Within ML-r²SCAN, LiNaB₂O₂H₁₀ in No. 2 is found to have a low-frequency dielectric constant of 4.61.
Within ML-r²SCANh, Cu6Ni3Ge3Pb2S14 in Pmn21 is found to have a low-frequency dielectric constant of 16.2.
C10H11NOS in P-1 was studied in ML-PBE0, where its low-frequency dielectric constant equals 3.89.
Within ML-r²SCAN+U and HSE06, CoSrSbO₅ in No. 15 is found to have a low-frequency dielectric constant of 14.5.
Sr₂O₄ in No. 2 was studied in ML-r²SCAN+rVV10, where its low-frequency dielectric constant equals 9.7.
Cd₃ZnTe₄ in No. 38 was studied in ML-HSEsol, where its low-frequency dielectric constant equals 9.9.
SnZr₃O₈ in No. 35 was studied in ML-r²SCAN, where its low-frequency dielectric constant equals 23.9.
Lu2Tl2P4Se3S9 in P21 was studied in ML-r²SCAN and r²SCAN+rVV10, where its low-frequency dielectric constant equals 12.0.
AlInF₄ in No. 36 was studied in ML-r²SCAN, where its low-frequency dielectric constant equals 23.8.
Within ML-r²SCAN+rVV10, ScSbSe₃ in No. 160 is found to have a low-frequency dielectric constant of 42.1.
Within ML-r²SCAN, Ag₂Te₃O₈ in No. 14 is found to have a low-frequency dielectric constant of 19.3.
Within ML-r²SCAN, WV₈Y₇O₃₂ in No. 82 is found to have a low-frequency dielectric constant of 17.3.
Within ML-r²SCAN, UNa₄O₅ in No. 87 is found to have a low-frequency dielectric constant of 9.9.
Within ML-PBEsol+U, CV₃O₈ in No. 118 is found to have a low-frequency dielectric constant of 14.0.
SnRb₂SbBr₃Cl₆ in No. 71 was studied in ML-r²SCAN and r²SCAN+rVV10, where its low-frequency dielectric constant equals 17.7.
Within ML-r²SCAN and r²SCAN+rVV10, C18H14N4O2 in P-1 is found to have a low-frequency dielectric constant of 4.16.